Estimated by a model fitted to DFT

bixbyite In2O3, Re_In-Zr_In pair by ML-HSE06 => binding energy associated with Re_In(+1) + Zr_In(+1) + e⁻ → Re_In–Zr_In(+1) -0.14 eV
α-Al2O3, substitutional Zr on the Al site immediately neighbouring interstitial Co by ML-HSE06 (remark: shallow levels aren't counted) => +1/0 thermodynamic level (from VBM) 6.09 eV
zinc-blende ZnS, Li_i carrying total charge +1 by ML-r2SCAN => migration energy 0.62 eV
zircon-type hafnium orthosilicate in I4₁/amd, No. 141, interstitial vanadium diffusion, q = +3 by estimated HSE06 => migration barrier 0.75 eV